compound & symmetry & system & functional & E$_{form}$ [eV] \\
\hline
Ca-Y-Al-Ni compound CaY$_3$Al$_2$Ni$_{11}$ & R3 & neutral vacant Al site, Al-rich & ML-r2SCAN & 2.5 \\